Machine-learning estimates, not calculations

| Formula | Symmetry | System | Method | Result |
|---|---|---|---|---|
| GaN | P63mc | interstitial Sc atoms with charge +3, wurtzite | ML-estimated HSE06 | migration barrier 1.7 eV |
| SiC | - | Sc(Si) diffusing via V(Si) carrying total charge +3, 3C | ML-predicted r2SCAN | diffusion barrier 5.23 eV |
| GaP | F-43m | vacancy-mediated Re_Ga (V_Ga partner), q = -1, zinc-blende | estimated r2SCAN | diffusion barrier 2.54 eV |
| GeO2 | P42/mnm | Mn migration by the vacancy mechanism, rutile, on Ge's site, paired with a vacancy of Ge, charge -1 | estimated r2SCAN | long-range migration barrier 3.1 eV |
| zinc-blende ZnSe | - | Hf on interstitial sites in the 0 charge state | ML-r2SCAN | migration enthalpy 1.22 eV |
| Al2O3 | C2/m | F migration by the interstitial mechanism, θ-phase, charge +1 | estimated r2SCAN | migration barrier 1.38 eV |
| ZrN | - | vacancy-mediated Mn_N (V_N partner), rock-salt | ML-predicted r2SCAN | migration barrier 3.85 eV |
| Y3Al5O12 | - | interstitial Hf atoms [+4], garnet | ML-r2SCAN | activation energy for migration 1.8 eV |
| Y2O3 | Ia-3 | Sr on Y moving with a neighbouring V_Y, q = -4, bixbyite | estimated r2SCAN | energy barrier for diffusion (excluding formation) 2.62 eV |
| tetragonal SrTiO3 | - | 0 state of Ni atom at an interstitial site | ML-estimated HSE06 | energy barrier for diffusion (excluding formation) 1.3 eV |
| zinc-blende GaSb | - | Co in interstitial configuration, q = +1 | estimated r2SCAN | migration barrier 0.43 eV |
| Si | - | Fe_int(+3), diamond-cubic | estimated r2SCAN | energy barrier for diffusion (excluding formation) 0.89 eV |
| bulk 2H-MoS2 | - | interstitial Sb atoms carrying total charge -1 | ML-r2SCAN | energy barrier for diffusion (excluding formation) 0.95 eV |
| rhombohedral LaAlO3 | - | mobile interstitial As carrying total charge +1 | ML-predicted r2SCAN | activation energy for migration 1.19 eV |
| ZnTe | F-43m | Si on Te moving with a neighbouring V_Te in the -2 charge state, zinc-blende | ML-estimated r2SCAN | diffusion barrier 2.07 eV |
| ZrO2 | P42/nmc | diffusing Ta interstitials, q = +2, tetragonal | ML-predicted r2SCAN | migration barrier 2.1 eV |
| La2O3 | P-3m1 | migration of interstitial Pd, hexagonal, charge 0 | surrogate r2SCAN | hopping barrier for long-range diffusion 0.74 eV |
| BAs | - | Pd on interstitial sites in charge state 0, zinc-blende | estimated r2SCAN | migration barrier 1.04 eV |
| HfO2 | Pca21 | interstitial Si atoms in charge state -2, polar orthorhombic | surrogate HSE06 | energy barrier for diffusion (excluding formation) 0.96 eV |
| wurtzite AlN | - | mobile interstitial Ru in the +4 charge state | ML-r2SCAN | migration energy 2.82 eV |
| β-Ga2O3 | - | Au(i) [+3] | ML-r2SCAN | diffusion barrier 1.06 eV |
| zinc-blende ZnS | - | W(i) [+1] | ML-predicted HSE06 | migration energy 1.15 eV |
| TiO2 | - | Te atom at an interstitial site [0], rutile | surrogate r2SCAN | long-range migration barrier 1.12 eV |
| YOF | - | -3 state of vacancy-mediated La_Y (V_Y partner), rhombohedral | ML-estimated HSE06 | migration barrier 3.09 eV |
| Cu2O | - | diffusing Cd interstitials with charge +2, cuprite | ML-HSE06 | migration barrier 0.39 eV |
| HfSiO4 | I41/amd | Mn migration by the interstitial mechanism, zircon-type, charge +1 | ML-predicted HSE06 | migration barrier 0.7 eV |
| InP | F-43m | Cr atom at an interstitial site carrying total charge +3, zinc-blende | estimated HSE06 | diffusion barrier 1.55 eV |
| BN | - | I(i)(+3), hexagonal | ML-estimated HSE06 | migration barrier 0.81 eV |
| zinc-blende CdTe | - | Cd-site Ca with an adjacent Cd vacancy in charge state -2 | ML-estimated r2SCAN | rate-limiting migration barrier 1.3 eV |
| zinc-blende AlAs | - | interstitially diffusing Sb in charge state -1 | ML-estimated r2SCAN | activation energy for migration 0.94 eV |
| MgO | Fm-3m | interstitial Lu diffusion, rock-salt, charge +1 | ML-predicted r2SCAN | kinetic barrier to long-range diffusion 1.33 eV |
| bixbyite In2O3 | - | +2 state of the W interstitial | surrogate HSE06 | migration barrier 1.92 eV |